# Output of a DFT surrogate for materials that may not exist (not simulated directly)

Fd-3m NdMg2(110) on Fm-3m K2Se(110) was studied in ML-r2SCAN+rVV10 with HSE06 band edges (remark: this method failed a lab check; 4f levels left out), where its electron barrier equals 0.3 eV.
Within ML-r2SCAN+rVV10 with HSE06 band edges, the fluorite-type PtIn₂ (111)/monoclinic vanadium pentoxide (001) contact (remark: this method failed a lab check) is found to have an electron barrier of 0.3 eV.